Machine-learning estimates, not calculations

monoclinic HfO2 (space group P21/c), Li-on-Hf substitution as a nearest neighbour of Nb substituting for Hf by ML-estimated HSE06 (remark: shallow levels aren't counted) => E(-2/-3) − E_VBM 4.53 eV
monoclinic ZrO2, B substituting for Zr paired with a vacancy on the O site by estimated HSE06 => binding energy (positive if they attract) (B_Zr(-1) + v_O(+2) → B_Zr–v_O(+1)) 1.65 eV
4H-SiC (space group P63mc), Mg-on-C substitution in the first coordination shell of the Na_i defect by ML-estimated HSE06 (remark: shallow levels aren't counted) => +2/+1 ionization level above the VBM 0.53 eV